Surrogate-model predictions

ML-estimated r2SCAN+rVV10 run on Mo3B2 (100) (P4/mbm)/Nb (110) (Im-3m) junction finished: ideal work of separation = 5.2 J/m^2
ML-estimated r2SCAN+rVV10 run on NbP (001) (I41md)/NdPdBi (110) (F-43m) junction (remark: this method failed a lab check: work of separation) finished: ideal work of separation = 2.8 J/m^2
ML-estimated r2SCAN+rVV10 run on RbO (013) (Immm)/RbF (100) (Fm-3m) junction finished: ideal work of separation = 0.2 J/m^2
ML-estimated r2SCAN+rVV10 run on Fm-3m Ni(100) on Pm-3m ZrRh3(100) finished: ideal work of separation = 4.5 J/m^2